Estimated by a model fitted to DFT

estimated r2SCAN meta-GGA predicts that Te migration by the vacancy mechanism in Ga2O3 (space group C2/m) (β-phase, on O's site, paired with a vacancy of O, charge 0) has a migration barrier of 3.9 eV. estimated r2SCAN meta-GGA gives V_O-mediated Se_O diffusion in monoclinic HfO2 (net charge 0) a migration barrier of 3.18 eV. ML-HSE06 hybrid DFT gives V_Al-mediated Ni_Al diffusion in wurtzite AlN (doubly negative) a migration barrier of 2.62 eV. ML-r2SCAN meta-GGA predicts that Pt migration by the interstitial mechanism in Al2O3 (space group C2/m) (θ-phase, charge +1) has a migration barrier of 0.65 eV. ML-r2SCAN meta-GGA gives diffusion of interstitial Ti in tetragonal SnO (doubly positive) a migration barrier of 0.97 eV. ML-HSE06 hybrid DFT predicts that V_P-mediated Se_P diffusion in zinc-blende InP (doubly negative) has a migration barrier of 2.44 eV. ML-r2SCAN meta-GGA gives diffusion of interstitial Sb in zircon-type ZrSiO4 (triply positive) a migration barrier of 1.31 eV. ML-r2SCAN meta-GGA predicts that diffusion of interstitial P in zinc-blende AlAs (singly positive) has a migration barrier of 0.82 eV.